Within ML-DFT (r2SCAN), ScTiN (scandium titanium nitride) (space group R-3m) is found to have a predicted band gap of 0.0 eV.
pyrochlore dysprosium ruthenate was studied in ML-PBEsol+U, where its high-frequency dielectric constant equals 7.3.